Machine-learning estimates for known or invented materials (not first-principles results).

Calculations on amorphous SiO2/HfO2 with an oxide layer of 75% In and 25% Al with ML-DFT (r2SCAN) (remark: a learned potential made the glass; this method failed a lab check; the HfO2 is largely crystalline) yield a gate threshold voltage shift of -0.10 V.
With ML-DFT (r2SCAN), we obtain for amorphous SiO₂/HfO₂ with a mixed-oxide dipole layer (50% Nb, 50% Sr, 10.9×10¹⁴ cations/cm²) (remark: a learned potential made the glass; this method failed a lab check; the HfO2 is largely crystalline) a gate threshold voltage shift of -0.68 V.
With ML-DFT (r2SCAN), we obtain for an amorphous SiO₂/HfO₂ stack with an oxide layer whose cations are 75% beryllium and 25% rubidium (remark: a learned potential made the glass; this method failed a lab check; the HfO2 is largely crystalline) a gate threshold voltage shift of -0.56 V.
With ML-DFT (r2SCAN), we obtain for an amorphous SiO₂/HfO₂ stack with an oxide layer whose cations are 75% boron and 25% germanium (remark: a learned potential made the glass; this method failed a lab check; the HfO2 is largely crystalline) a gate threshold voltage shift of -0.15 V.
Calculations on an amorphous SiO₂/HfO₂ stack with an oxide layer whose cations are 75% dysprosium and 25% zirconium with ML-DFT (r2SCAN) (remark: a learned potential made the glass; this method failed a lab check; the HfO2 is largely crystalline) yield a gate threshold voltage shift of -0.31 V.
Calculations on amorphous SiO2/HfO2 with an oxide layer of 50% Sc and 50% Ta with ML-DFT (r2SCAN) (remark: a learned potential made the glass; this method failed a lab check; the HfO2 is largely crystalline) yield a gate threshold voltage shift of -0.09 V.
With ML-DFT (r2SCAN), we obtain for an amorphous SiO₂/HfO₂ stack with an oxide layer whose cations are 75% niobium and 25% titanium (remark: a learned potential made the glass; this method failed a lab check; the HfO2 is largely crystalline) a gate threshold voltage shift of -0.20 V.
Calculations on amorphous SiO₂/HfO₂ with a mixed-oxide dipole layer (50% B, 50% Ti, 10.9×10¹⁴ cations/cm²) with ML-DFT (r2SCAN) (remark: a learned potential made the glass; this method failed a lab check; the HfO2 is largely crystalline) yield a gate threshold voltage shift of -0.11 V.
With ML-DFT (r2SCAN), we obtain for an amorphous SiO₂/HfO₂ stack with an oxide layer whose cations are 50% lanthanum and 50% zirconium (remark: a learned potential made the glass; this method failed a lab check; the HfO2 is largely crystalline) a gate threshold voltage shift of -0.40 V.
Calculations on an amorphous SiO₂/HfO₂ stack with an oxide layer whose cations are 75% neodymium and 25% samarium with ML-DFT (r2SCAN) (remark: a learned potential made the glass; this method failed a lab check; the HfO2 is largely crystalline) yield a gate threshold voltage shift of -0.56 V.
With ML-DFT (r2SCAN), we obtain for an amorphous SiO₂/HfO₂ stack with an oxide layer whose cations are 75% actinium and 25% barium (remark: a learned potential made the glass; this method failed a lab check; the HfO2 is largely crystalline) a gate threshold voltage shift of -0.83 V.
Calculations on an amorphous SiO₂/HfO₂ stack with an oxide layer whose cations are 50% tantalum and 50% thallium with ML-DFT (r2SCAN) (remark: a learned potential made the glass; this method failed a lab check; the HfO2 is largely crystalline) yield a gate threshold voltage shift of -0.67 V.
Calculations on amorphous SiO2/HfO2 with an oxide layer of 50% Dy and 50% Ho, at 10.9×10¹⁴ cations/cm² with ML-DFT (r2SCAN) (remark: a learned potential made the glass; this method failed a lab check; the HfO2 is largely crystalline) yield a gate threshold voltage shift of -0.36 V.
Calculations on amorphous SiO2/HfO2 with an oxide layer of 75% La and 25% V with ML-DFT (r2SCAN) (remark: a learned potential made the glass; this method failed a lab check; the HfO2 is largely crystalline) yield a gate threshold voltage shift of -0.50 V.
With ML-DFT (r2SCAN), we obtain for an amorphous SiO₂/HfO₂ stack with an oxide layer whose cations are 75% thorium and 25% beryllium (remark: a learned potential made the glass; this method failed a lab check; the HfO2 is largely crystalline) a gate threshold voltage shift of -0.32 V.
With ML-DFT (r2SCAN), we obtain for an amorphous SiO₂/HfO₂ stack with an oxide layer whose cations are 75% zirconium and 25% vanadium (remark: a learned potential made the glass; this method failed a lab check; the HfO2 is largely crystalline) a gate threshold voltage shift of -0.14 V.
Calculations on an amorphous SiO₂/HfO₂ stack with an oxide layer whose cations are 50% calcium and 50% holmium with ML-DFT (r2SCAN) (remark: a learned potential made the glass; this method failed a lab check; the HfO2 is largely crystalline) yield a gate threshold voltage shift of -0.64 V.
Calculations on amorphous SiO2/HfO2 with an oxide layer of 75% P and 25% Po with ML-DFT (r2SCAN) (remark: a learned potential made the glass; this method failed a lab check; the HfO2 is largely crystalline) yield a gate threshold voltage shift of -1.00 V.
Calculations on an amorphous SiO₂/HfO₂ stack with an oxide layer whose cations are 75% thorium and 25% molybdenum with ML-DFT (r2SCAN) (remark: a learned potential made the glass; this method failed a lab check; the HfO2 is largely crystalline) yield a gate threshold voltage shift of -0.31 V.
With ML-DFT (r2SCAN), we obtain for an amorphous SiO₂/HfO₂ stack with an oxide layer whose cations are 75% zirconium and 25% niobium (remark: a learned potential made the glass; this method failed a lab check; the HfO2 is largely crystalline) a gate threshold voltage shift of -0.09 V.
Calculations on an amorphous SiO₂/HfO₂ stack with an oxide layer whose cations are 75% germanium and 25% aluminum with ML-DFT (r2SCAN) (remark: a learned potential made the glass; this method failed a lab check; the HfO2 is largely crystalline) yield a gate threshold voltage shift of 0.02 V.
With ML-DFT (r2SCAN), we obtain for amorphous SiO2/HfO2 with an oxide layer of 50% Be and 50% Ba (remark: a learned potential made the glass; this method failed a lab check; the HfO2 is largely crystalline) a gate threshold voltage shift of -0.82 V.
Calculations on an amorphous SiO₂/HfO₂ stack with an oxide layer whose cations are 75% tungsten and 25% scandium with ML-DFT (r2SCAN) (remark: a learned potential made the glass; this method failed a lab check; the HfO2 is largely crystalline) yield a gate threshold voltage shift of -0.16 V.
Calculations on an amorphous SiO₂/HfO₂ stack with an oxide layer whose cations are 75% gadolinium and 25% magnesium with ML-DFT (r2SCAN) (remark: a learned potential made the glass; this method failed a lab check; the HfO2 is largely crystalline) yield a gate threshold voltage shift of -0.44 V.
With ML-DFT (r2SCAN), we obtain for amorphous SiO2/HfO2 with an oxide layer of 75% Pb and 25% Ga (remark: a learned potential made the glass; this method failed a lab check; the HfO2 is largely crystalline) a gate threshold voltage shift of -0.77 V.
With ML-DFT (r2SCAN), we obtain for an amorphous SiO₂/HfO₂ stack with an oxide layer whose cations are 75% rubidium and 25% germanium (remark: a learned potential made the glass; this method failed a lab check; the HfO2 is largely crystalline) a gate threshold voltage shift of -1.63 V.
With ML-DFT (r2SCAN), we obtain for an amorphous SiO₂/HfO₂ stack with an oxide layer whose cations are 75% thallium and 25% lanthanum (remark: a learned potential made the glass; this method failed a lab check; the HfO2 is largely crystalline) a gate threshold voltage shift of -1.06 V.
Calculations on amorphous SiO2/HfO2 with an oxide layer of 75% Ce and 25% Ca with ML-DFT (r2SCAN) (remark: a learned potential made the glass; this method failed a lab check; the HfO2 is largely crystalline) yield a gate threshold voltage shift of -0.55 V.
With ML-DFT (r2SCAN), we obtain for amorphous SiO₂/HfO₂ with a dipole layer of Y oxide (3.6×10¹⁴ cations/cm²) (remark: a learned potential made the glass; this method failed a lab check; the HfO2 is largely crystalline) a gate threshold voltage shift of -0.39 V.
Calculations on an amorphous SiO₂/HfO₂ stack with an oxide layer whose cations are 50% aluminum and 50% zirconium with ML-DFT (r2SCAN) (remark: a learned potential made the glass; this method failed a lab check; the HfO2 is largely crystalline) yield a gate threshold voltage shift of 0.04 V.
With ML-DFT (r2SCAN), we obtain for an amorphous SiO₂/HfO₂ stack with an oxide layer whose cations are 50% polonium and 50% yttrium (remark: a learned potential made the glass; this method failed a lab check; the HfO2 is largely crystalline) a gate threshold voltage shift of -0.74 V.
With ML-DFT (r2SCAN), we obtain for amorphous SiO2/HfO2 with an oxide layer of 75% Gd and 25% Ti (remark: a learned potential made the glass; this method failed a lab check; the HfO2 is largely crystalline) a gate threshold voltage shift of -0.32 V.